Estimates, from a fitted model

# ML-estimated lattice thermal conductivity [W/(m K)]
Ir3 Mn1 Pd4: 7.1
Rb2NaAs7: 0.60
YPS2O2 [P-1]: 3.7
Bi2 Ge1 Rb2 Se5: 0.46
ScRu0.63Si3.37 [Pbcm]: 7.4
LuCo0.1Ni0.9Sb: 4.0
Mg1 Sb2 Zn2: 1.5
Co1 Cu1 Se2: 6.0
Nb0.85Co0.2Ru0.8Sb: 5.0
Ba0.96Cu0.3Fe3.7Sb11.94: 1.6
As1 P2 Sr1: 2.0
F3 Os1: 6.3
Ba1 Ni2 Sb2 Ti1: 2.8
As2 B1 K3: 0.8
Mg3Bi0.49Sb1.05Te0.01As0.45: 0.9
Sr7Fe6S14: 2.2
Ca0.7Sr0.3Ni1.97As2: 3.4
YbZn2Bi2: 2.2
Pb0.99Nb0.01S: 2.0
Dy2 In1 Rh2: 3.5
BeAgAs: 2.8
Bi1 O1 Sb1 Te2: 0.8
K13 P9 Te3 Zn4: 0.9
Ba0.92Fe3.95Ru0.05Sb12.04: 1.9
Al1 Cu1 Mo1: 11
Ce0.91Fe4Sb11.2518P0.7182: 1.6
Co0.66Mn0.22Ni2.01Sb: 2.7
Ce1 Si1 Te3: 1.4
Ce0.91Fe4Sb5.985Ge5.985: 2.1
Nb0.85CoSb0.92As0.08: 4.2
Li1 Sc1 Se2: 2.6
N5 Pd1 Zr3: 11